Output of a DFT surrogate for real and hypothetical materials (not simulated directly):

Q: What does ML-r²SCAN+rVV10 give for Cs₂SnCl₄ (Fmm2)?
A: The shear modulus is 6.1 GPa.

Q: What does ML-DFT-r2SCAN give for K₃Co₂PaO₆ (P-1)?
A: The shear modulus is 25.5 GPa.

Task: estimate the ML-DFT-r2SCAN result for NbRhTiO6 (P312).
Answer: shear modulus 103 GPa

Task: estimate the ML-DFT-r2SCAN result for Mg₅Ga₄Ge (P4/mmm).
Answer: shear modulus 19.2 GPa

Task: estimate the ML-r²SCAN+rVV10 result for W3P2 (Immm).
Answer: shear modulus 141 GPa

Q: What does ML-r²SCAN+rVV10 give for BaCaCuGe2Sb2 (P3)?
A: The shear modulus is 23.9 GPa.

Q: What does ML-DFT-r2SCAN give for Si₁₆C₁₅O (Pm)?
A: The shear modulus is 188 GPa.

Q: What does ML-DFT-r2SCAN give for La₄PdB₃ (Pmm2)?
A: The shear modulus is 15.9 GPa.

Task: estimate the ML-DFT-r2SCAN result for CaSn3S4 (Cmmm).
Answer: shear modulus 32.8 GPa

Q: What does ML-DFT-r2SCAN give for La2AlCo4Sb3 (Fmmm)?
A: The shear modulus is 47.2 GPa.

Q: What does ML-r²SCAN+U give for CrCd₂Bi₃P₆O₂₄ (P3₂)?
A: The shear modulus is 37.0 GPa.

Task: estimate the ML-DFT-r2SCAN result for Tm₂Co₃Se (P6₃/mmc).
Answer: shear modulus 50 GPa